These calculated values have been blurred a little, so none is exact.

For Ti migration by the interstitial mechanism in La2O3 (P-3m1, hexagonal, charge +2, unpaired electrons: 2) (remark: The lowest form's or the saddle's largest moves, in the smaller cell and then in HSE06, add up to over 0.8 Å, so HSE06's value is less sure), the migration barrier (within the (0 0 1) plane) expected from approximate HSE06 is about 1.51 eV.
According to approximate HSE06, the migration barrier (along [0 0 1]) for As_i diffusion in ordered ferroelectric Hf0.5Zr0.5O2 (1- charge state) equals 0.82 eV.
We consider Sb_i diffusion in garnet Y3Al5O12 (1- charge state) (remark: In r2SCAN a form with the displaced host atom further from the guest, or the host further rearranged, lies up to 0.4 eV below the lowest compact form; The lowest form's or the saddle's largest moves, in the smaller cell and then in HSE06, add up to over 0.8 Å, so HSE06's value is less sure), for which the approximate r2SCAN migration barrier (in all three dimensions) is 0.76 eV.
The approximate r2SCAN prediction for the migration barrier (in all three dimensions) of Na_i diffusion in fluorite-type calcium difluoride (1+ charge state) is 1.88 eV.
Entry for Mg migration by the interstitial mechanism in Si3N4 (P63/m, β-phase, charge +2): approximate r2SCAN migration barrier (along [0 0 1]) = about 0.4 eV.
Checked the approximate r2SCAN migration barrier (in all three dimensions) for Ti_i diffusion in diamond-cubic germanium (1+ charge state, unpaired electrons: 3) and got 0.9 eV.
